Approximate values from a learned model for possibly hypothetical materials (not simulated directly)

ZnCd8CuO10 (Pmn21) by ML-HSE06 → high-frequency dielectric constant 4.67
NaAg2TaSe4 (Ama2) by ML-r²SCAN → ε_elec from r2SCAN 4.75